{"formula": "Br₁₂Cs₂F₆Ir₃K₄", "sg": "P1", "xc": "ML-r2SCAN+rVV10", "phonon band center [cm^-1]": 148}
{"formula": "AgZnTlSe3", "sg": "Cm", "xc": "ML-r2SCAN+rVV10", "phonon band center [cm^-1]": 122}
{"formula": "As₂Fr₅I₁₂", "sg": "R3̄m", "xc": "ML-r2SCAN+rVV10", "phonon band center [cm^-1]": 69.0}
{"formula": "Cu₃Ge₂Ni₃O₁₈Sr₈", "sg": "Pm3̄n", "xc": "ML-r2SCAN meta-GGA", "phonon band center [cm^-1]": 296}